{"formula": "TaV₂B₃O₁₂", "sg": "I4₁/amd", "xc": "ML-HSE", "formation energy [eV/atom]": -2.5}
{"formula": "Be₂TeSe", "sg": "R3m", "xc": "ML-r²SCAN", "predicted band gap [eV]": 2.2}
{"formula": "amorphous Sb96Ti4 oxynitride with 26% N", "xc": "an ML model of a learned potential", "density [g/cm³]": 5.1}
{"formula": "orthorhombic TaB(111)/rhombohedral CaPtF₆(123̄2) interface", "xc": "ML-r²SCAN+rVV10 with HSE06 band edges", "remark": "this method failed a lab check", "electron barrier [eV]": 1.2}
{"formula": "HB₃O₅", "sg": "P2₁", "case": "(101) surface plane", "xc": "ML-r²SCAN+rVV10", "ionization potential [eV]": 8.1}
{"formula": "crystalline Au3YC4 on amorphous ZrO2", "xc": "ML-r²SCAN", "remark": "a learned potential made the glass; this method failed a lab check", "effective work function [eV]": 4.0}
{"formula": "Ba₃SrDy₄Ag₄Te₁₂", "sg": "Cmcm", "xc": "ML-r²SCAN", "electronic permittivity by r2SCAN": 8}
{"formula": "NiTiMoO₆", "sg": "Cm", "case": "neutral vacant O site, O-rich regime", "xc": "ML-r²SCAN", "formation energy [eV]": 3.6}